Estimates, from a fitted model

Exercise 4. Use the fact that the ML-estimated lattice constant of NiBi$_{2}$Se$_{4}$ [R-3m] is 2.529 ångströms.

Exercise 4. Use the fact that the ML-estimated formation enthalpy of Ca$_{5}$P$_{2}$H$_{2}$WO$_{14}$ is -2.78 eV/atom.

Exercise 4. Use the fact that the ML-estimated direct gap of Al$_{3}$IrSb$_{3}$ is 1.37 eV.

Exercise 4. Use the fact that the ML-estimated band gap energy of Y$_{4}$B$_{0.9}$C$_{0.1}$Br$_{6}$ [C2/c] is 1.41 electron volts.